Estimates for ideal, clean interfaces

Formula & Method & Remark & Result \\
\hline
NiB (010) on top of ZnAs (100) & ML-estimated r2SCAN+rVV10 & this method failed a lab check: work of separation & ideal work of separation (W$_{sep}$) 1.3 J/m^2 \\
Pm-3m LaPb3(100) on P4/nmm CaHCl(001) & ML-estimated r2SCAN+rVV10 & this method failed a lab check: work of separation & ideal work of separation (W$_{sep}$) 0.2 J/m^2 \\
Ti$_2$O$_3$ (0001) on top of AuZn (111) & ML-estimated r2SCAN+rVV10 & - & ideal work of separation (W$_{sep}$) 1.9 J/m^2 \\
CuS$_2$ (110) on top of Ti$_2$GaN (0001) & ML-estimated r2SCAN+rVV10 & - & ideal work of separation (W$_{sep}$) 4.9 J/m^2 \\
Ca$_4$Sb$_2$O (001) on top of CdAs$_2$O$_6$ (10$\bar{1}$0) & ML-estimated r2SCAN+rVV10 & - & ideal work of separation (W$_{sep}$) 1.4 J/m^2 \\
Pd (111) on top of BaAg$_5$ (0001) & ML-estimated r2SCAN+rVV10 & - & ideal work of separation (W$_{sep}$) 3 J/m^2 \\
Fd-3m LaMg2(100) on R32 Ni3Se2(10-11) & ML-estimated r2SCAN+rVV10 & - & ideal work of separation (W$_{sep}$) 2.5 J/m^2 \\
YGe (010) on top of V$_2$AlC (10$\bar{1}$0) & ML-estimated r2SCAN+rVV10 & - & ideal work of separation (W$_{sep}$) 1.9 J/m^2 \\
Pb (110) on top of TaS$_3$ (10$\bar{2}$) & ML-estimated r2SCAN+rVV10 & - & ideal work of separation (W$_{sep}$) 0.4 J/m^2 \\
P-3m1 Ta2C(10-10) on I4/mmm VNi3(112) & ML-estimated r2SCAN+rVV10 & - & ideal work of separation (W$_{sep}$) 5.5 J/m^2 \\
Pm-3m HfIr3(111) on P63/mmc Al5C3N(0001) & ML-estimated r2SCAN+rVV10 & this method failed a lab check: work of separation & ideal work of separation (W$_{sep}$) 2.4 J/m^2 \\
Ca$_2$Ta$_2$O$_7$ (110) on top of MgSc$_2$S$_4$ (110) & ML-estimated r2SCAN+rVV10 & - & ideal work of separation (W$_{sep}$) 0.8 J/m^2 \\
Ti$_3$Al (0001) on top of CuInS$_2$ (103) & ML-estimated r2SCAN+rVV10 & this method failed a lab check: work of separation & ideal work of separation (W$_{sep}$) 3.1 J/m^2 \\
GdSb (100) on top of Zn (0001) & ML-estimated r2SCAN+rVV10 & - & ideal work of separation (W$_{sep}$) 1.2 J/m^2 \\
Pm-3m ScAl3(100) on Cmcm CaAg(010) & ML-estimated r2SCAN+rVV10 & - & ideal work of separation (W$_{sep}$) 1.6 J/m^2 \\
ScTe (10$\bar{1}$0) on top of BeTe (111)B & ML-estimated r2SCAN+rVV10 & this method failed a lab check: work of separation & ideal work of separation (W$_{sep}$) 0.2 J/m^2 \\
YZn (110) on top of V (100) & ML-estimated r2SCAN+rVV10 & - & ideal work of separation (W$_{sep}$) 3.1 J/m^2 \\
TaSb$_2$ (20$\bar{1}$) on top of SiO$_2$ (110) [I$\bar{4}$2d] & ML-estimated r2SCAN+rVV10 & this method failed a lab check: work of separation & ideal work of separation (W$_{sep}$) 1 J/m^2 \\
TaNi$_2$ (110) on top of In (101) & ML-estimated r2SCAN+rVV10 & - & ideal work of separation (W$_{sep}$) 2.5 J/m^2 \\
CoGe (001) on top of HfC (100) & ML-estimated r2SCAN+rVV10 & - & ideal work of separation (W$_{sep}$) 2.8 J/m^2 \\
P63/mmc Ti2AlC(0001) on Cc Cu2GeSe3(010) & ML-estimated r2SCAN+rVV10 & this method failed a lab check: work of separation & ideal work of separation (W$_{sep}$) 3.5 J/m^2 \\
film of Nb (110) on PtSi (111) & ML-estimated r2SCAN+rVV10 & this method has passed no lab check, and failed one on pairs that react & separation work 3.9 J/m^2 \\
P4/mmm TiAl(101) on Pnma GdScO3(110) & ML-estimated r2SCAN+rVV10 & this method failed a lab check: work of separation & ideal work of separation (W$_{sep}$) 2 J/m^2 \\
Cu$_2$ZnSiS$_4$ (010) on top of SrMg$_2$As$_2$ (0001) & ML-estimated r2SCAN+rVV10 & - & ideal work of separation (W$_{sep}$) 0.7 J/m^2 \\
Pd (100) on top of Si$_3$Ge (210) [diamond structure (310)] & ML-estimated r2SCAN+rVV10 & this method failed a lab check: work of separation & ideal work of separation (W$_{sep}$) 4.1 J/m^2 \\
film of CuZn (110) on CaO (110) & ML-estimated r2SCAN+rVV10 & this method failed a lab check: a work of adhesion's change between two substrates & separation work 1.4 J/m^2 \\
film of Rh (111) on ZrC (001) & ML-estimated r2SCAN+rVV10 & this method has passed no lab check, and failed one on pairs that react & separation work 3.7 J/m^2 \\
SrF$_2$ (110) on top of BaPbO$_3$ (001) & ML-estimated r2SCAN+rVV10 & - & ideal work of separation (W$_{sep}$) 0.8 J/m^2 \\
film of CuPd (110) on LaInO$_3$ (001) & ML-estimated r2SCAN+rVV10 & this method failed a lab check: a work of adhesion's change between two substrates & separation work 1.6 J/m^2 \\
HfB$_2$ (0001) on top of Si (100) & ML-estimated r2SCAN+rVV10 & this method failed a lab check: work of separation & ideal work of separation (W$_{sep}$) 4 J/m^2 \\
ZrSi$_2$ (001) on top of TiO$_2$ (100) [P4$_2$/mnm] & ML-estimated r2SCAN+rVV10 & this method failed a lab check: work of separation & ideal work of separation (W$_{sep}$) 1.3 J/m^2 \\
LaSeF (10$\bar{1}$0) on top of NaCl (100) & ML-estimated r2SCAN+rVV10 & - & ideal work of separation (W$_{sep}$) 0.2 J/m^2 \\